Crystal; Symmetry; Case; Method; Remark; Result
La (111) on top of corundum-type Al2O3 (01−12); -; -; ML-r²SCAN+rVV10; this method failed a lab check; ideal work of separation 1.67 J m⁻²
ZrSiS (001) deposited on BaS (100); -; -; ML-r²SCAN+rVV10 with HSE06 band edges; this method failed a lab check; φBn 2.44 eV
Ti2CdCaO6; R3; -; ML-r2SCAN meta-GGA; -; ion-clamped dielectric constant (r²SCAN) 4.96
GdAl18B5N24; P1; (101) surface; ML-r2SCAN meta-GGA; -; E_surf 1.85 J m⁻²
Sn3SiO5; Pbcm; -; ML-HSE06 hybrid DFT; -; estimated VBM–CBM gap 2.29 eV
BaSiN2 (010)/c-BN (100) heterojunction; -; -; ML-r²SCAN+rVV10 with HSE06 band edges; -; VBM of BaSiN2 relative to BN 1.91 eV
CaScAgSe2S; P-1; (001) surface; ML-r2SCAN meta-GGA; -; ionization potential (IP) 5.45 eV
HfGa24Ge5O48; P2/m; for T = 300 K; ML-r2SCAN meta-GGA; -; kL (no isotope scattering) 10.1 W m-1 K-1
I4/mmm Ba4As2O(001) on P-3m1 CaCd2Sb2(10-11); -; -; ML-r²SCAN+rVV10; this method failed a lab check; ideal work of separation 0.76 J m⁻²
Ni host with Cd solute at T = 900 K; -; -; ML-r2SCAN meta-GGA; -; Gibbs energy of GB segregation -0.72 eV
Mn2CuBa4O9; P1; -; ML-HSE06 hybrid DFT; -; estimated VBM–CBM gap 3.29 eV
I4/mcm CuAl2(101) on I4/mmm Sr4P2O(001), fit 3; -; -; ML-r²SCAN+rVV10 with HSE06 band edges; this method failed a lab check; φBn 0.42 eV